Mg$_{2}$BeTe$_{3}$ (Cc), (0 1 0)-oriented surface by ML-r2SCAN meta-GGA → VBM depth below vacuum 5.90 eV
RbLiO (P63/mmc), (0001) surface by ML-r2SCAN meta-GGA → VBM depth below vacuum 1.41 eV
BaLuAlTiO6 (Pc), (010) surface by ML-r2SCAN meta-GGA → VBM depth below vacuum 5.67 eV
sodium dihydrogen phosphate (P2$_{1}$/c), (0 0 1)-oriented surface by ML-r2SCAN meta-GGA → VBM depth below vacuum 7.41 eV
MgCdTe$_{2}$ (Pmn2$_{1}$), (0 1 0)-oriented surface by ML-r2SCAN+rVV10 → VBM depth below vacuum 5.88 eV
K$_{2}$ZnSnO$_{4}$ (I$\bar{4}$2m), (1 1 2)-oriented surface by ML-r2SCAN meta-GGA → VBM depth below vacuum 4.51 eV
Zn2Ge2AsP3 (C2), (10-1) surface by ML-r2SCAN meta-GGA → VBM depth below vacuum 5.40 eV
Zr$_{2}$SnO$_{6}$ (P$\bar{3}$m1), (10$\bar{1}$3)-oriented surface by ML-r2SCAN+rVV10 → VBM depth below vacuum 7.22 eV
BeAl$_{2}$TeSe$_{3}$ (P1), (0 1 1)-oriented surface by ML-r2SCAN+rVV10 → VBM depth below vacuum 5.93 eV
perovskite InCrO$_{3}$, (1 2 1)-oriented surface by ML-r2SCAN meta-GGA → VBM depth below vacuum 5.45 eV
(110) CsTaP2 surface (C2/c) by ML-r2SCAN meta-GGA → VBM depth below vacuum 3.56 eV
Bi2HgF12 (P-1), (011) surface by ML-r2SCAN+rVV10 → VBM depth below vacuum 10.25 eV